Surrogate-model predictions

{"formula": "V(110) on MgF2(101) (rutile structure)", "xc": "ML-estimated r²SCAN+rVV10", "remark": "this method failed a lab check: a work of adhesion's change between two substrates", "work of separation [J/m²]": 0.94}
{"formula": "RbGeI₃(110) [Pm3̄m]/RbErO₂(0001) [R3̄m]", "xc": "ML-estimated r²SCAN+rVV10", "work of separation [J/m²]": 0.26}